Surrogate-model predictions

| Crystal | Symmetry | System | Theory | Result |
|---|---|---|---|---|
| diamond cubic Si | - | Sr on Si's site next to interstitial Cr | estimated HSE06 | complex binding energy, Sr_Si(0) + Cr_i(+1) → Sr_Si–Cr_i(+1) 1.11 eV |
| β-Si3N4 | P63/m | substitutional Fe on the Si site and the Si-on-N substitution on neighbouring sites | estimated HSE06 | binding energy (positive if they attract) (between neutral defects) 4.54 eV |
| zinc-blende GaP | F-43m | nearest-neighbor pair of S replacing a P atom and Mo substituting for Ga | surrogate HSE06 | binding energy (positive if they attract) (Mo_Ga(0) + S_P(+1) → Mo_Ga–S_P(+1)) 0.35 eV |
| 3C-SiC | - | 1NN complex of the K interstitial with the V_Si defect | surrogate HSE06 | energy gain upon v_Si(0) + K_i(+1) → v_Si–K_i(+1) 1.08 eV |